Q: What does ML-r2SCAN give for a neutral Al vacancy in SrAl2 (P63/mmc) (Al-rich)?
A: The defect formation energy is 1.36 eV.

Task: estimate the ML-r2SCAN+rVV10 with HSE06 band edges result for the rock-salt TbTe(100)/tetragonal CsAuCl3(001) contact (remark: this method failed a lab check; 4f levels left out).
Answer: n-type Schottky barrier 0.04 eV

Q: What does ML-r2SCAN give for a-Al2O3 with a TiPb overlayer, interfacial oxygen 2 nm⁻² (remark: a learned potential made the glass; this method failed a lab check)?
A: The effective work function (EWF) is 4.04 eV.

Task: estimate the ML-r2SCAN with HSE06 band edges result for a film of Ta2C on InGaAs2(110) (remark: this method failed a lab check).
Answer: n-type Schottky barrier -0.28 eV

Task: estimate the ML-r2SCAN+rVV10 result for H27C16N16O7 (#2).
Answer: electron effective mass 15.2 m_e

Task: estimate the ML-r2SCAN+rVV10 with HSE06 band edges result for the perovskite GdScO3(110)/hexagonal AlN(11-20) heterojunction (remark: 4f levels left out).
Answer: valence band offset E_v(GdScO3) − E_v(AlN) -1.00 eV

Q: What does ML-r2SCAN+rVV10 give for a-Ti0.54Si0.24B0.22O0.756N0.756 (remark: a learned potential made the glass)?
A: The density is 3.41 g/cm³.

Q: What does ML-r2SCAN+rVV10 give for rock-salt NaI(100) on a rhombohedral GeTe(11-20) substrate (remark: this method failed a lab check)?
A: The separation work is 0.25 J/m^2.

Q: What does ML-r2SCAN+rVV10 give for Nb(110) on LiGaO2(010) (β-NaFeO2 structure) (remark: this method failed a lab check)?
A: The ideal work of separation (W_sep) is 2.33 J/m^2.

Task: estimate the ML-r2SCAN result for Y2Al3Ga3 (#194).
Answer: electrical resistivity at 300 K 23.3 μΩ cm

Q: What does ML-r2SCAN give for the NiPdAl (0 0 1) surface (#129)?
A: The energy of hydrogen adsorption with the regularized-restored SCAN (r²SCAN) functional is -0.15 eV.

Q: What does ML-PBEsol give for Sr2Ca6Mn3N8 (#2)?
A: The predicted electronic band gap is 0.00 eV.

Task: estimate the ML-r2SCAN result for Rh2Mg2Be3Si (#224).
Answer: bulk elastic modulus 140 GPa

Task: estimate the ML-r2SCAN result for the ZnAl2SnO6 (1 1 1) surface (#73).
Answer: ionization energy 6.62 eV

Q: What does ML-r2SCAN give for PdTi5Te10 (#8)?
A: The shear elastic modulus is 20.5 GPa.

Task: estimate the ML-r2SCAN result for the (031) surface of Mn2BiSb (Pmmn).
Answer: specific surface energy 0.60 J/m^2

Q: What does ML-r2SCAN with HSE06's shift give for amorphous Si78B22 oxynitride with 95% N (remark: a learned potential made the glass; this method failed a lab check)?
A: The predicted Tauc band gap is 4.38 eV.

Task: estimate the ML-r2SCAN+rVV10 result for amorphous Ge13Sb9Ga8Te70 (remark: a learned potential made the glass).
Answer: density 5.55 g/cm³

Task: estimate the ML-r2SCAN result for FeRh6Sb (#123).
Answer: ω_p 3.73 eV

Q: What does ML-r2SCAN with HSE06 band edges give for nitrogen at the oxygen position (N_{O}) in Bi14O16(TeO4)5 (#5) (remark: further charges may be stable)?
A: The trap level E_t − E_v (+1/0) is 0.88 eV.

Q: What does ML-r2SCAN+rVV10 give for a-(ZrO2)0.536(Y2O3)0.209(Nb2O5)0.098(MgO)0.157 (remark: a learned potential made the glass)?
A: The Young's modulus is 123 GPa.

Task: estimate the ML-r2SCAN+rVV10 with HSE06 band edges result for monolayer PtS2 on NiAl(110) (remark: this method failed a lab check).
Answer: n-type Schottky barrier 1.22 eV

Task: estimate the ML-r2SCAN result for Ba2Ti3Nb6Ni2Sn (#8) (remark: without LO-TO splitting).
Answer: highest phonon wavenumber at q = 0 (without LO–TO splitting) 292 cm⁻¹

Task: estimate the ML-r2SCAN+rVV10 result for hexagonal CuAlO2(10-10) on a monoclinic CaGa4O7(110) substrate (remark: this method failed a lab check).
Answer: separation work 1.26 J/m^2